Estimated by a model fitted to DFT

| Crystal | Symmetry | Case | Theory | Migration barrier [eV] |
|---|---|---|---|---|
| LaAlO3 | R-3c | Sb migration by the interstitial mechanism, rhombohedral, charge +3 | ML-predicted hybrid DFT (HSE06) | 1.82 |
| C1 Ta1 | Fm-3m, no. 225 | V_Ta-mediated Hf_Ta diffusion, rock-salt | estimated DFT (r2SCAN) | 5.08 |
| O3 Y2 | Ia-3, no. 206 | V_Y-mediated Hf_Y diffusion, bixbyite, q = -2 | ML-DFT (r2SCAN) | 3.23 |
| O3 Sr1 Ti1 | I4/mcm, no. 140 | diffusion of interstitial nitrogen, tetragonal, q = -3 | estimated DFT (r2SCAN) | 1.6 |
| Hf1 O4 Zr1 | Pc, no. 7 | diffusion of interstitial chromium, ordered ferroelectric, q = 0 | ML-estimated hybrid DFT (HSE06) | 1.92 |
| O1 Zn1 | P63mc, no. 186 | V_Zn-mediated Ge_Zn diffusion, wurtzite, q = 0 | ML-DFT (r2SCAN) | 1.7 |
| As1 Ga1 | F-43m, no. 216 | V_As-mediated Cl_As diffusion, zinc-blende, q = -1 | ML-DFT (r2SCAN) | 2.71 |
| Ge1 O2 | P42/mnm, no. 136 | diffusion of interstitial cobalt, rutile, q = +1 | ML-hybrid DFT (HSE06) | 0.49 |
| ZnS | F-43m | F migration by the vacancy mechanism, zinc-blende, on S's site, paired with a vacancy of S, charge +3 | estimated hybrid DFT (HSE06) | 1.71 |
| N1 Ta1 | P-6m2, no. 187 | V_N-mediated Ga_N diffusion, WC-type | ML-predicted DFT (r2SCAN) | 4.43 |
| Ca1 F2 | Fm-3m, no. 225 | V_F-mediated I_F diffusion, fluorite-type, q = +1 | estimated DFT (r2SCAN) | 2.04 |
| Sc2O3 | Ia-3 | N migration by the interstitial mechanism, bixbyite, charge -1 | ML-estimated hybrid DFT (HSE06) | 1.58 |